Approximate values: calculated results with some random noise added.

Entry for a Ca_Hf-Ta_Hf pair in monoclinic HfO2 (remark: the host may rearrange around Ca_Hf(0)): approximate HSE06 binding energy of the complex (positive if bound) for neutral defects = about 3.56 eV.
For reference, the approximate HSE06 energy barrier for migration within the (0 0 1) plane for Pt migration by the interstitial mechanism in MoS2 (P63/mmc, bulk 2H, charge 0) (remark: r2SCAN's barrier changed by -0.10 eV from the smaller supercell to the larger, so it may not be converged in the cell's size) is about 1.2 eV.
Approximate HSE06 | V_Hf in zircon-type HfSiO4 (remark: v_Hf(-4) may not be converged) | metastable transition level (4-/3-) below Ec | 5.0 eV
The approximate r2SCAN+rVV10 with HSE06 band edges result for the barrier height for holes going from BiOCl to WS2 of P63/mmc WS2(0001) with a P4/nmm BiOCl(001) overlayer is -3.27 eV.
[approximate r2SCAN] The change in band lineup (Al0.25Ga0.75N minus GaN) for Fe in place of Al or Ga at the interface of Al0.25Ga0.75N on GaN(0001) (2.85×10¹⁴ per cm²) is about 0.0 eV.
Based on approximate HSE06, the highest saddle-point energy for solute jumps for migration of the S_O–V_O pair in tetragonal ZrSiO4 (#141, zircon-type, q = 0) (remark: At the highest saddle the closed shell isn't the lowest electronic state) is estimated at 3.5 eV.
Our approximate r2SCAN estimate of the relative energy of the most stable configuration found at 4.52 Å separation (q = -2, closest pair set to zero) for an Al_Si-B_Si pair in Si is about -0.1 eV.
Checked the approximate r2SCAN Gibbs free energy of grain boundary segregation for a solid solution of carbon in rhodium at a temperature of 550 K and got -0.52 eV.
In the approximate r2SCAN description of F on O's site next to Ge on Ga's site in β-Ga2O3 (C2/m), the metastable donor level (0/+) above Ev is about 2.76 eV.
The relative energy of the most stable configuration found at 3.96 Å separation (q = +2, closest pair set to zero) that approximate r2SCAN assigns to a Ti_Zr-V_O pair in monoclinic ZrO2 (#14) is 0.62 eV.
What does approximate r2SCAN give for the upper bound on the 3D migration barrier of interstitial aluminum diffusion in monoclinic Ga2O3 (#12, β-phase, q = +3)? 1.36 eV.
